To the reader: each result here is what a machine-learned model estimates the named functional would give, not a calculation or measurement. Some random noise has been added.

Question: For an interface between YPt₂ and Si(001) containing interstitial vanadium (remark: an idealized interface), what is the interfacial segregation energy in ML-r²SCAN? Answer: -1.09 eV.
The short answer is that the ML-r²SCAN+rVV10 relaxed separation work (lower of the values for leaving the impurity on the film or on the substrate) for W(110) in contact with V-terminated V₃Si(001) across an interface containing 0.67 ML of Ti (remark: this method has passed no lab check, and failed one on pairs that react) is 5.8 J m-2.
The table lists the ML-r²SCAN interfacial dopant segregation energy for the Y₃Si₅ (AlB2 type with ordered vacancies)/Ge(111) interface with one S atom in an interstitial position (remark: an idealized interface) as -2.39 eV.
The binding energy (positive if they attract) (between neutral defects) obtained with ML-HSE06 for the Auᵢ-Na_{Si} complex in 4H-SiC is about 3.9 eV.
In the case of the Bi2Sb2V cluster in silicon-I (remark: all defects neutral), the total binding energy from ML-HSE06 is about 6.9 eV.
We consider the Pd(001)/baddeleyite-structured ZrO₂(1̄11) interface after the addition of 13.5 atoms/nm² of Mn (remark: not checked against measurements), for which the ML-r²SCAN relaxed work of separation is 1.6 J m-2.
For the binding energy (positive if they attract) (between neutral defects) of Ag on Ge's site next to Br on Ge's site in zinc-blende SiGe (F-43m, an ordered alloy), ML-HSE06 yields 1.3 eV.
The value we adopt for the ML-HSE06 binding energy (positive if they attract) (between neutral defects) of the (Mn_Si + Zr_i) complex in silicon-I is 2.3 eV.
For a system consisting of the vacancy-W pair (Vac_Hf–W_Hf) in HfZrO₄ (Pc, an ordered alloy), the ML-HSE06 binding energy (positive if they attract) (between neutral defects) is about 2.91 eV.
The interstitial detachment energy (cost of moving the added interstitial far from the cluster, all species neutral) that ML-HSE06 assigns to a vacancy decorated with two S on adjacent substitutional sites in Si-I with interstitial W attached is 2.40 eV.
Property: interface segregation energy; system: an interface between TaN and Si(111) containing substitutional Ga (remark: an idealized interface); ML-r²SCAN value: about -0.94 eV.
Method: ML-HSE06; property: cluster binding energy (isolated neutral vacancy and dopants minus the neutral cluster); structure: a vacancy whose nearest neighbours include one B and two As in diamond-cubic Ge (Fd-3m); value: 3.14 eV.
According to ML-r²SCAN, the relaxed work of adhesion for the Cu(111)-on-IrO₂(101) interface carrying Cl at a coverage of 1/4 ML (remark: not checked against measurements) equals 0.90 J m-2.
The entry for diamond cubic Si (Fd-3m) containing the Ti interstitial attached to the vacancy-centred AsV cluster (remark: all defects neutral) records the ML-HSE06 incremental interstitial binding energy as 2.7 eV.
